Estimates for ideal, clean interfaces

ML-predicted r²SCAN+rVV10 run on Pm-3m ScAl3(100) on Cmcm ZrSi2(010) finished: work of separation (WoS) = 2.92 J/m2
ML-predicted r²SCAN+rVV10 run on orthorhombic NiGe(001) on a face-centered cubic Th(110) substrate finished: work of separation (WoS) = 3 J/m2
ML-predicted r²SCAN+rVV10 run on monoclinic HfZrO4(001) [ferroelectric hafnia (100)] on a scheelite-type CaZnF4(001) substrate finished: work of separation (WoS) = 2.19 J/m2
ML-predicted r²SCAN+rVV10 run on Pb(111) bonded to baddeleyite-type HfO2(001) (remark: this method failed a lab check: a work of adhesion's change between two substrates) finished: interfacial cleavage energy = 0.53 J/m2
ML-predicted r²SCAN+rVV10 run on Cu(001) bonded to CaO(110) (remark: this method failed a lab check: a work of adhesion's change between two substrates) finished: interfacial cleavage energy = 1.64 J/m2
ML-predicted r²SCAN+rVV10 run on tetragonal FePd(101) on a tetragonal NbPd3(001) substrate finished: work of separation (WoS) = 4.08 J/m2
ML-predicted r²SCAN+rVV10 run on I4/mmm Ba2ZrO4(001) on Pnma CuSbS2(001) finished: work of separation (WoS) = 0.52 J/m2
ML-predicted r²SCAN+rVV10 run on Cmcm TaB(010) on R-3m AgInO2(11-20) (remark: this method failed a lab check: work of separation) finished: work of separation (WoS) = 3.6 J/m2
ML-predicted r²SCAN+rVV10 run on tetragonal FeNi(101) on an antifluorite K2S(111) substrate (remark: this method failed a lab check: work of separation) finished: work of separation (WoS) = 0.41 J/m2
ML-predicted r²SCAN+rVV10 run on hexagonal Ti(10-11) on a triclinic CaGe2O5(010) substrate (remark: this method failed a lab check: work of separation) finished: work of separation (WoS) = 3.21 J/m2
ML-predicted r²SCAN+rVV10 run on cubic MgAg(110) on a zircon-type HfSiO4(110) substrate (remark: this method failed a lab check: work of separation) finished: work of separation (WoS) = 0.83 J/m2
ML-predicted r²SCAN+rVV10 run on cubic LaPb3(100) on a hexagonal Ta4AlC3(0001) substrate finished: work of separation (WoS) = 2.6 J/m2
ML-predicted r²SCAN+rVV10 run on R-3m Cs2O(0001) on F-43m InP(111)A finished: work of separation (WoS) = 0.43 J/m2
ML-predicted r²SCAN+rVV10 run on Au(001) bonded to Al2SiO5(001) (remark: this method failed a lab check: a work of adhesion's change between two substrates) finished: interfacial cleavage energy = 0.68 J/m2
ML-predicted r²SCAN+rVV10 run on Pb(111) bonded to MoC(10−10) (remark: this method has passed no lab check, and failed one on pairs that react) finished: interfacial cleavage energy = 1.61 J/m2
ML-predicted r²SCAN+rVV10 run on cubic CaO(100) on a monoclinic YTaO4(11-1) substrate finished: work of separation (WoS) = 1.14 J/m2
ML-predicted r²SCAN+rVV10 run on hexagonal ZrB2(10-11) on an orthorhombic BaPd(010) substrate finished: work of separation (WoS) = 1.61 J/m2
ML-predicted r²SCAN+rVV10 run on trigonal Co2AlSi2(01-11) on a monoclinic LaTaO4(001) substrate (remark: this method failed a lab check: work of separation) finished: work of separation (WoS) = 0.89 J/m2
ML-predicted r²SCAN+rVV10 run on cubic FeNi3(110) on a rhombohedral BaTiO3(11-20) substrate (remark: this method failed a lab check: work of separation) finished: work of separation (WoS) = 1.55 J/m2
ML-predicted r²SCAN+rVV10 run on B2 TbZn(111) on a cubic TiN(100) substrate finished: work of separation (WoS) = 2 J/m2
ML-predicted r²SCAN+rVV10 run on bcc Cr(100) on a tetragonal Bi2O2Se(101) substrate (remark: this method failed a lab check: work of separation) finished: work of separation (WoS) = 2.29 J/m2
ML-predicted r²SCAN+rVV10 run on P63/mmc Ru2B3(10-10) on Im-3m Ir3Ge7(110) finished: work of separation (WoS) = 3.02 J/m2
ML-predicted r²SCAN+rVV10 run on cubic LaMg2(100) on a cubic ScAuSn(110) substrate (remark: this method failed a lab check: work of separation) finished: work of separation (WoS) = 2.18 J/m2
ML-predicted r²SCAN+rVV10 run on P63/mmc ZrNi3(0001) on P42/mnm TiO2(101) (remark: this method failed a lab check: work of separation) finished: work of separation (WoS) = 2.27 J/m2
ML-predicted r²SCAN+rVV10 run on bct In(110) on a cation-ordered rock-salt Li3NbO4(110) substrate (remark: this method failed a lab check: work of separation) finished: work of separation (WoS) = 0.51 J/m2
ML-predicted r²SCAN+rVV10 run on P4/mmm TiAlN2(001) [rock salt (100)] on Imma Zn2SnO4(010) [spinel (110)] (remark: this method failed a lab check: work of separation) finished: work of separation (WoS) = 3.81 J/m2
ML-predicted r²SCAN+rVV10 run on γ-Ni(100) on a cubic SrO(100) substrate (remark: this method failed a lab check: work of separation) finished: work of separation (WoS) = 0.94 J/m2
ML-predicted r²SCAN+rVV10 run on cubic Ti2C(110) on a cubic ZnSe2(110) substrate (remark: this method failed a lab check: work of separation) finished: work of separation (WoS) = 4.05 J/m2
ML-predicted r²SCAN+rVV10 run on cubic ScB12(110) on a CsCl-type TbMg(110) substrate finished: work of separation (WoS) = 3.45 J/m2
ML-predicted r²SCAN+rVV10 run on orthorhombic Mo2C(111) on a cubic Fe(110) substrate finished: work of separation (WoS) = 4 J/m2
ML-predicted r²SCAN+rVV10 run on Pm-3m FeNi3(111) on P-3m1 NiTe2(0001) finished: work of separation (WoS) = 2.15 J/m2
ML-predicted r²SCAN+rVV10 run on body-centered cubic Ta(110) on a cubic ThN(111) substrate finished: work of separation (WoS) = 3.38 J/m2